Estimates for ideal, clean interfaces

Fm-3m Pt(110)/Fd-3m LaPt2(110) interface
functional: ML-estimated r2SCAN+rVV10
work of separation W_sep: 4.4 J m⁻²

Fm-3m VH2(111)/Pm-3m Ti3InN(111) interface
functional: ML-estimated r2SCAN+rVV10
work of separation W_sep: 3.4 J m⁻²